Estimates for ideal, clean interfaces

compound & theory & ideal work of separation [J/m2] \\
\hline
LiRhO$_2$(10$\bar{1}$4) (R$\bar{3}$m)/MgF$_2$(100) (P4$_2$/mnm) stack & surrogate r²SCAN+rVV10 & 0.92 \\
C2/m Nb2Se(001) on Fm-3m Ag(110) & surrogate r²SCAN+rVV10 & 1.21 \\